{"formula": "Ni3Os in contact with a-HfO2", "xc": "ML-DFT-r2SCAN", "remark": "a learned potential made the glass", "unrelaxed work of separation [J/m²]": 2.0}
{"formula": "Ba2ScNi4Ge4", "sg": "R-3", "xc": "ML-DFT-r2SCAN", "estimated band gap [eV]": 0.0}
{"formula": "LaScGe2O7", "sg": "P2_1/c", "case": "at 300 K", "xc": "ML-r2SCAN+U", "isotopically pure lattice thermal conductivity [W/(m K)]": 4}
{"formula": "(HfO2)0.578(TiO2)0.266(Al2O3)0.116(Y2O3)0.04 glass", "xc": "ML-r2SCAN+rVV10", "remark": "a learned potential made the glass", "density [g/cm³]": 7.0}
{"formula": "C17H19NO2", "sg": "P2_1", "case": "(10-4) slab", "xc": "ML-r2SCAN+rVV10", "ionization potential [eV]": 5.3}
{"formula": "Si29S", "sg": "I-4", "xc": "ML-DFT-r2SCAN", "bulk modulus [GPa]": 91}
{"formula": "YZn2CuSb2Te9", "sg": "P-1", "xc": "ML-r2SCAN+rVV10", "mean electron effective mass [electron masses]": 0.5}
{"formula": "Cu3TaTe4 (copper tantalum telluride)", "sg": "P-42m", "xc": "ML-DFT-r2SCAN", "mean lattice thermal conductivity with one isotope of each element at 300 K by the Boltzmann equation in r2SCAN [W/(m K)]": 4}
{"formula": "1L PdSe2 on a Cu3Au(111) electrode", "xc": "ML-r2SCAN+rVV10", "unrelaxed work of separation [J/m²]": 1.5}
{"formula": "ZrTiN", "sg": "Pmm2", "xc": "ML-DFT-HSE06", "estimated band gap [eV]": 0.0}
{"formula": "InAs0.625P0.375/Al0.3125Ga0.6875As0.5Sb0.5 on InP(001)", "xc": "ML-HSE06+SOC", "remark": "this method failed a lab check", "hole barrier from the first layer into the second [eV]": -0.3}
{"formula": "Zn2Si2AsP3", "sg": "C2", "case": "(110) slab, from the bulk band edges", "xc": "ML-DFT-HSE06", "ionization potential [eV]": 5.5}
{"formula": "LaGaO3/LaScO3 heterojunction, strained to NaSbO3 (001)", "xc": "an ML model of a dielectric-dependent hybrid+SOC", "remark": "this method failed a lab check", "electron barrier from the first layer into the second [eV]": 0.5}
{"formula": "Ti6GeN", "sg": "R-3", "case": "(3-2-12) slab", "xc": "an ML model of the study of adsorption in HSE06+D4 (starting from r2SCAN's structures)", "adsorption energy of S by HSE06+D4 [eV]": -3.9}
{"formula": "P6_3/mmc AuSn(0001)/P2_1/c Pb2O3(100)", "xc": "ML-r2SCAN+rVV10 with HSE06 band edges", "remark": "this method failed a lab check", "electron barrier [eV]": 0.4}
{"formula": "Ba3AsN", "sg": "P6_3/mmc", "case": "(10-11) slab", "xc": "ML-r2SCAN+rVV10", "surface energy [J/m²]": 0.6}